## amorphous Si54Sr35Ti11 oxynitride with 28% N
an ML model of a learned potential results
density: 3.46 g/cm³

## amorphous Ge37Si20Se43
an ML model of a learned potential results
density: 4.05 g/cm³

## amorphous Si0.84Ti0.16O1.31N0.46
an ML model of a learned potential results
density: 2.63 g/cm³

## amorphous Sn16Si12As29Se43
an ML model of a learned potential results
density: 4.45 g/cm³